Estimated by a model fitted to DFT

At the estimated r2SCAN+rVV10 level, P-6m2 MoC(10-10) on I-4 ZnAl2Se4(001) (remark: this method failed a lab check: work of separation) shows a work of separation W_sep of 0.96 J m⁻².
At the estimated r2SCAN+rVV10 level, orthorhombic ScGe(010) on a cubic TaN(100) substrate shows a work of separation W_sep of 1.76 J m⁻².